Machine-learning estimates, not calculations

beta-Si3N4 (P63/m), Ca on Si's site next to Ti on Si's site; surrogate HSE06 hybrid DFT; binding energy of the complex (Ca_Si^0 + Ti_Si^0 ⇌ (Ca_Si–Ti_Si)^0, energy released on pairing): 0.59 eV
wurtzite GaN (P63mc), C on N's site next to interstitial F; estimated HSE06 hybrid DFT; binding energy of the complex (C_N^3+ + F_i^+ ⇌ (C_N–F_i)^4+, energy released on pairing): 3.24 eV
4H-SiC (#186), H at an interstitial site adjacent to a substitutional In impurity at the C site; ML-HSE06 hybrid DFT; binding energy of the complex (In_C^- + H_i^- ⇌ (In_C–H_i)^2-, energy released on pairing): -0.29 eV
zinc-blende SiGe (F-43m), Se on Si's site next to interstitial F, an ordered alloy; ML-estimated HSE06 hybrid DFT; binding energy of the complex (EF = Ev + Eg/2, energy released on pairing): 0.83 eV